Machine-learning estimates, not calculations

monoclinic Ga2O3, Cl atom at an interstitial site beside Fe in place of one Ga atom / estimated HSE06 (remark: shallow levels aren't counted) / +1/0 ionization level above the VBM 2.54 eV
monoclinic HfO2, complex of C on the O sublattice and the Cd_Hf substitutional defect at nearest-neighbour separation / ML-predicted HSE06 (remark: shallow levels aren't counted) / transition level for +2/+1 relative to the VBM 3.36 eV
rhombohedral LaAlO3 (R-3c), nearest-neighbor pair of Ta at an Al site and Re replacing an Al atom / surrogate HSE06 (remark: shallow levels aren't counted) / +5/+4 ionization level above the VBM 1.92 eV
diamond, Cl_i-F_i complex / surrogate HSE06 (remark: shallow levels aren't counted) / transition level above valence band (0/-1) 4.14 eV
2H-MoS2 (P63/mmc), Ti at a site normally held by Mo paired with the Nb-on-Mo substitution at nearest-neighbour distance / estimated HSE06 (remark: shallow levels aren't counted) / (-2/-3) level measured from the valence band maximum 1.14 eV
monoclinic ZrO2, nearest-neighbour pair of Ga substituting for O and the Fe-on-Zr substitution / ML-predicted HSE06 (remark: shallow levels aren't counted) / +5/+4 level relative to the VBM 0.4 eV
bixbyite In2O3, complex of substitutional B on the In site and Al at a site normally held by In at nearest-neighbour separation / surrogate HSE06 (remark: shallow levels aren't counted) / location of ε(+1/0) above the valence band edge 0.91 eV
zinc-blende GaP (F-43m), complex of an In_Ga substitution and a Cr atom at an interstitial site / ML-predicted HSE06 (remark: shallow levels aren't counted) / energy of the +1/0 transition above the valence band top 1.39 eV
cubic Sc2O3 (Ia-3), nearest-neighbor pair of Cl substituting for O and a C atom occupying a Sc site / surrogate HSE06 (remark: shallow levels aren't counted) / E(0/-2) − E_VBM 4.39 eV
zinc-blende SiGe (F-43m), Se_Ge-O_i pair, an ordered alloy / estimated HSE06 (remark: shallow levels aren't counted) / (+1/0) level measured from the valence band maximum 0.7 eV
zinc-blende InP (F-43m), Sb on In's site next to Se on P's site / ML-estimated HSE06 (remark: shallow levels aren't counted) / transition level above valence band (+1/0) 1.29 eV
ceria (CeO2) (Fm-3m), first-neighbour pair formed by the Cu interstitial and the Cu interstitial / ML-predicted HSE06 (remark: shallow levels aren't counted) / ε(+5/+4) referenced to the valence band edge 0.17 eV
InGaZnO4 (P2/m), In on Zn's site next to interstitial Ga, an ordered alloy / ML-HSE06 (remark: shallow levels aren't counted) / (+2/0) level measured from the valence band maximum 2.82 eV
hafnon (HfSiO4), nearest-neighbor pair of tantalum in place of one silicon atom and fluorine replacing an oxygen atom / ML-HSE06 (remark: shallow levels aren't counted) / ε(+2/0) above the valence band maximum 4.54 eV
α-quartz SiO2, lithium atom at an interstitial site beside niobium on the silicon site / ML-predicted HSE06 (remark: shallow levels aren't counted) / E(0/-1) − E_VBM 7.28 eV
antiferrodistortive SrTiO3, calcium substituting for titanium beside aluminum in place of one titanium atom / ML-HSE06 (remark: shallow levels aren't counted) / transition level above valence band (0/-1) 0.54 eV
zinc-blende GaSb, single H interstitial and substitutional As on the Ga site on neighbouring sites / surrogate HSE06 (remark: shallow levels aren't counted) / transition level above valence band (+1/-1) 0.74 eV
HfZrO4 (Pc), Y_Zr substitutional defect in the first coordination shell of Ge occupying one Hf site, an ordered alloy / surrogate HSE06 (remark: shallow levels aren't counted) / ε(0/-1) − E_V 0.83 eV
bixbyite Y2O3, F on O's site next to interstitial Cu / estimated HSE06 (remark: shallow levels aren't counted) / location of ε(+3/+2) above the valence band edge 1.74 eV
alpha-Al2O3, chlorine on the oxygen site next to a copper interstitial / ML-HSE06 (remark: shallow levels aren't counted) / transition level above valence band (+3/+2) 2.29 eV
wurtzite AlN (P63mc), La at an Al site beside Hf at an Al site / surrogate HSE06 (remark: shallow levels aren't counted) / +1/0 ionization level above the VBM 4.68 eV
4H-SiC (P63mc), Sc-on-Si substitution adjacent to Pt at a site normally held by C / ML-estimated HSE06 (remark: shallow levels aren't counted) / -1/-2 level, VBM-referenced 2.8 eV
zinc-blende GaAs (F-43m), substitutional Cl on the As sublattice next to S replacing an As atom / surrogate HSE06 (remark: shallow levels aren't counted) / E(+3/+1) − E_VBM 0.61 eV
zinc-blende ZnSe, one C atom in place of a host Zn atom next to interstitial Mn / estimated HSE06 (remark: shallow levels aren't counted) / E(+3/+1) − E_VBM 0.57 eV
c-BN, Y atom occupying a B site paired with a Na atom at an interstitial site / ML-HSE06 (remark: shallow levels aren't counted) / transition level above valence band (0/-1) 5.61 eV
hexagonal GaN, interstitial Na directly beside P at a site normally held by Ga / surrogate HSE06 (remark: shallow levels aren't counted) / energy of the +3/+1 transition above the valence band top 2.28 eV
diamond cubic Si (Fd-3m), O_Si-Mn_i complex / estimated HSE06 (remark: shallow levels aren't counted) / ε(+1/0) referenced to the valence band edge 0.89 eV
wurtzite ZnO, N_O-F_i complex / estimated HSE06 (remark: shallow levels aren't counted) / ε(0/-1) referenced to the valence band edge 1.38 eV
rutile SnO2, single Ni interstitial adjacent to the Ga_Sn substitutional defect / ML-estimated HSE06 (remark: shallow levels aren't counted) / +2/+1 charge-state transition energy above the VBM 0.54 eV